At the ML-r²SCAN+rVV10 level, CuPd(110) on Sr-ended SrSnO3(010) (orthorhombic perovskite structure) (remark: this method failed a lab check) shows an interfacial work of separation of 0.99 J m-2. According to ML-DFT (r2SCAN), the interface between crystalline Zn3Pd and a-HfSiO4, interfacial oxygen 2 nm⁻² (remark: a learned potential made the glass; this method failed a lab check) has a Φm,eff of 4.96 eV. At the ML-HSE06+SOC level, In0.25Al0.5Ga0.25As0.625Sb0.375/In0.25Al0.375Ga0.375As on AlAs0.375Sb0.625(110) (remark: this method failed a lab check) shows a conduction band offset Ec(In0.25Al0.375Ga0.375As) − Ec(In0.25Al0.5Ga0.25As0.625Sb0.375) of -0.44 eV. According to ML-r²SCAN+rVV10, TiN(001) on ThO2(110) (remark: this method failed a lab check) has an interfacial work of separation of 1.09 J m-2. At the ML-DD-RSH-CAM level, a uranium-on-selenium antisite defect in UO5Se in C2/c (remark: further charges may be stable) shows an E(+1/0) - E_VBM of 3.34 eV. At the ML-r²SCAN+U and HSE06 level, CdFeSnP3O12 in R-3 shows a static dielectric constant of 9.2. According to ML-DFT (r2SCAN), K3Bi3ZrS8 in P-3m1 (remark: without LO-TO splitting) has a maximum zone-center phonon frequency (no LO-TO splitting) of 302 cm-1. At the ML-r²SCAN+U level, the potassium magnesium chloride K2MgCl6 in P3m1 (remark: without LO-TO splitting) shows a maximum zone-center phonon frequency (no LO-TO splitting) of 367 cm-1. According to ML-DFT (r2SCAN), the (001) facet of rubidium magnesium vanadium oxide Rb7Mg4V8O26 in P21 (from the bulk band edges) has an ionization energy of 2.86 eV. At the ML-r²SCAN+rVV10 level, amorphous Ge10Sb5Se85 (remark: a learned potential made the glass) shows a Young's modulus of elasticity of 12.9 GPa. According to ML-r²SCAN with HSE06 band edges, BP(001) with a CuTe overlayer (remark: this method failed a lab check) has a Schottky barrier to the conduction band of 1.04 eV. According to ML-RPBE, the (112) facet of manganese bismuth germanide MnBiGe in P-4m2 has a RPBE-calculated hydrogen adsorption energy ΔE_H* of 0.16 eV. According to ML-r²SCANh, Ca2Sr4Se3N6 in Pcca has a static dielectric constant of 12.8. According to ML-DFT (r2SCAN), 3C-SiC(001) with a Ta3B4 overlayer has an interface energy of 2.07 J m-2. At the ML-DFT (r2SCAN) level, the Pb8Bi7Cd2Nb7TiO41(001) surface in P-1 shows a surface energy per unit area of 0.62 J m-2. According to an ML model of a dielectric-dependent hybrid+SOC, AgTaO3/YGa0.25Lu0.75O3 on AgNbO3(001) (remark: this method failed a lab check) has a conduction band offset Ec(YGa0.25Lu0.75O3) − Ec(AgTaO3) of 2.63 eV.